Cu2 S3 Si1 Te1 Zn1 [No. 8] by ML-r2SCAN meta-GGA -> static permittivity 10.1
Mn1 O5 P1 Ti1 [No. 187] by ML-PBEsol+U -> static permittivity 18.0
Cr3 O14 Sb2 [No. 2] by ML-r2SCAN meta-GGA -> static permittivity 8.6
Ca3 Ga2 O12 Si3 [No. 230] by ML-r2SCAN meta-GGA -> static permittivity 9.4
Ge2 Na2 O2 S4 Zn1 [No. 14] by ML-r2SCAN and r2SCAN+rVV10 -> static permittivity 6.9
Al3Ni7GeB3O18 [P21/c] by ML-r2SCAN+U and HSE06 -> static permittivity 8.2
Sr3Li4Hf8Te20Se [Immm] by ML-r2SCAN and r2SCAN+rVV10 -> static permittivity 28.8
potassium hexanitroruthenate(II) [No. 148] by ML-r2SCAN meta-GGA -> static permittivity 5.69
Li4LaGd3O8 [P-1] by ML-r2SCAN meta-GGA -> static permittivity 19.9
C1 F2 N2 Sr2 [No. 164] by ML-r2SCAN meta-GGA -> static permittivity 6.47
Ca3 Fe2 Ni2 O18 Ta4 [No. 42] by ML-r2SCAN+U and PBEsol+U -> static permittivity 36.8
F7 Gd1 Hf1 [No. 4] by ML-r2SCAN meta-GGA -> static permittivity 7.2
GdY3O6 [C2/c] by ML-r2SCAN and HSE06 -> static permittivity 13.6
silver indium selenide [No. 140] by ML-r2SCAN and r2SCAN+rVV10 -> static permittivity 15.9
Mg1 Mo1 N4 Sr2 [No. 31] by ML-r2SCAN meta-GGA -> static permittivity 11.2
Ge1 Mn1 O12 S3 [No. 161] by ML-r2SCAN+U and HSE06 -> static permittivity 6.6
Ca2 Nd1 O6 Sb1 [No. 14] by ML-r2SCAN meta-GGA -> static permittivity 19.8
Ba3 Nb1 O6 [No. 1] by ML-r2SCAN and HSE06 -> static permittivity 21.4
Y2Po2O7 [Fd-3m] by ML-r2SCAN and PBEsol+U -> static permittivity 51.4
I1 O4 Pr2 Tm1 [No. 123] by ML-r2SCAN meta-GGA -> static permittivity 16.5
Sc2W2O9 [Cmc21] by ML-r2SCAN meta-GGA -> static permittivity 24.3
Be2SnGeAs4 [I-4] by ML-HSE06+D3 -> static permittivity 12.0
Ca2 Ni1 Se6 W1 [No. 14] by ML-r2SCAN+U, with HSE06's ε∞ -> static permittivity 27.2
Te3As4Se3 [P21/m] by ML-r2SCANh -> static permittivity 102